Machine-learning estimates, not calculations

tetragonal copper gallium diselenide (103) with a hexagonal ruthenium(10-11) overlayer; ML-predicted r2SCAN+rVV10 (remark: this method failed a lab check: work of separation); W_sep: 3.1 J m⁻²
P6/mmm YSi2(10-10) on R-3m RbDyS2(0001); ML-predicted r2SCAN+rVV10 (remark: this method failed a lab check: work of separation); W_sep: 0.3 J m⁻²